Estimates, from a fitted model

Each compound, then its ML-estimated band gap E_g [electron volts]
V0.4As0.6OBr: 1.9
Al4As4OZn: 1.8
Rb2CdGe3Te8: 1.1
PdBr: 1.3
In2GaBP4: 1.8
Li2.4Rb5.6PbO6: 2.5
Ga0.97Al0.03S: 2.6
ErScTe3: 0.52
BaLa2Zn0.95Co0.05O5: 3.9
Rb1.4Cs0.6ReH9: 5.2
Mn0.19Zn0.81Ga2Se4: 2.4
NiC2(ON)2: 3.4
Ag2BeP2S6 (space group C2/c): 2.8
Si3NiP3: 1.1
Mg0.66Mn0.34H18C2S2N2O12: 4.1
Sr3Nd2Bi0.6B3.4O12: 4.1
TmFeCuS3: 1.3
Zn0.19Mg0.81WO4: 4.1
Sn0.14Ca0.86Se: 2.6
KLiO: 4.0
Ba2MgBi6O12: 2.8
Na0.8Ag0.2I: 4.2
As0.96P0.04BiSe2O8: 3.8
Cr2Nb2O11: 2.0
Sr0.7Eu0.3Cd2P2 (space group P-3m1): 1.3
KDySnS4: 2.5
Ho2MnCaO6: 2.2
Li2TlSb3Cu4F24: 2.8
Sb3Br3F16: 3.3
Rb4.97Cu0.03VO5: 2.5
DyIn3S1.2Se4.8: 1.2
Mg5Ga2Te8: 1.9